Task: estimate the ML-DFT-r2SCAN result for Gd3GaO (No. 221).
Answer: magnetic moment 0.001 μB per atom

Q: What does ML-DFT-r2SCAN give for Y3Ni4Ge4 (No. 71)?
A: The magnetic moment is 0.001 μB per atom.

Q: What does ML-r²SCAN+U give for Li2Fe3TeO8 (No. 5)?
A: The magnetic moment is 0.001 μB per atom.

Q: What does ML-DFT-HSE06 give for AgInSeS (I212121)?
A: The magnetic moment is 0.000 μB per atom.

Q: What does ML-r²SCAN+rVV10 give for Lu2FeSb2 (No. 122)?
A: The magnetic moment is 0.002 μB per atom.

Q: What does ML-r²SCAN+rVV10 give for VCrB8 (No. 10)?
A: The magnetic moment is 0.000 μB per atom.

Q: What does ML-HSE06+D3 give for ClF (No. 63)?
A: The magnetic moment is 0.000 μB per atom.

Q: What does ML-DFT-r2SCAN give for Pd6Pt3Al (P21/m)?
A: The magnetic moment is 0.001 μB per atom.